Approximate values: calculated results with some random noise added.

In approximate HSE06 with spin–orbit coupling, the change in electron Schottky barrier height associated with phosphorus replacing silicon at site 1 (surrounded by 1 Ti and 4 Si) in atomic plane 2 of sample 11 of an amorphous Ti0.50Si0.50 contact on silicon is -0.1 eV.
Checked the approximate HSE06 with spin–orbit coupling CBO (CdS relative to Hg0.6875Cd0.3125S) for the interface of HgxCd1−xS (x = 0.6875) with CdS, pseudomorphic on Hg0.6875Mg0.3125S(001) and got 0.87 eV.
Our approximate DFT-HSE06 estimate of the interface segregation energy with respect to a bulk-like site in Si0.5Ge0.5 for an interstitial fluorine impurity at the film-substrate interface of Si0.5Ge0.5 on Si(111) (2D concentration of 1.95×10¹⁴ atoms per cm²) (remark: the alloy is an ordered stand-in) is about -0.04 eV.
The Em (3D) that approximate DFT-r2SCAN assigns to arsenic-vacancy-assisted migration of arsenic-site nitrogen in GaAs (F-43m, zinc-blende, +1 charge state) is about 2.7 eV.
For a Ti(Al)-La(Al) pair in α-Al2O3, the binding energy Eb (isolated defects minus complex) for Fermi energy at the valence band edge at the approximate DFT-HSE06 level of theory is about -0.59 eV.
